Machine-learning estimates, not calculations

With estimated HSE, we obtain for a defect pair of P on the Ge site and Sn on the Si site in zincblende Si₀.₅Ge₀.₅ (an ordered alloy) a binding energy (positive if they attract) (Fermi level at the valence band's top) of 0.19 eV.